A fitted model's guesses for known or invented materials (not simulated directly)

With ML-r2SCAN meta-GGA, we obtain for Al3Pd4Sn11 [No. 38] a room-temperature resistivity of 42.4 μΩ cm.